Q: What does ML-HSE06 give for the (112̄0) surface plane of AlSi₂Sb₃O₁₀ in R3 (from the bulk band edges)?
A: The E_vac − E_VBM is 7.72 eV.

Task: estimate the ML model of the study of a defect (r2SCAN+rVV10, against HSE06's band edges) result for interstitial Cu in SnO in Pca21 (remark: further charges may be stable).
Answer: ΔHf of the defect at EF = E_VBM + Eg/2 in its most favorable growth limit 1.79 eV

Task: estimate the ML-r2SCAN with HSE06 band edges result for Ni₃Sn₄ on O-terminated diamond (110) (remark: this method failed a lab check).
Answer: electron barrier height 3.92 eV

Q: What does ML-r2SCAN+rVV10 give for Ca₇Tl₁₈Bi₁₇Sb in Cmmm?
A: The bulk modulus K is 37.5 GPa.

Q: What does ML-r2SCAN give for ScSn₃ in Pm3̄m?
A: The ΔEf is -0.24 eV/atom.

Task: estimate the ML-r2SCAN+rVV10 with HSE06 band edges result for the GaSe monolayer/TiC (100) interface (remark: this method failed a lab check).
Answer: electron barrier height 1.04 eV

Q: What does ML-r2SCAN give for La7Y3Mg8Al14 in R-3m?
A: The plasma energy ħω_p is 2.28 eV.

Task: estimate the ML-r2SCAN result for Al2SiO4F2 in Pnma.
Answer: CBM effective mass 0.47 m0

Task: estimate the ML-r2SCAN+U result for Mn₃Sn₂Ti(PO₄)₆ in R3̄.
Answer: rigidity modulus 51 GPa

Task: estimate the ML-PBEsol result for Ca₉In₄Ni₃B₆Ru₃ in P4/mmm.
Answer: rigidity modulus 37.7 GPa

Q: What does ML-r2SCAN give for ZrH on 3C-SiC (001)?
A: The interfacial energy γ is 1.18 J/m^2.

Q: What does ML-HSE06 give for BaSnZr₂O₆ in Imm2?
A: The predicted energy gap is 3.46 eV.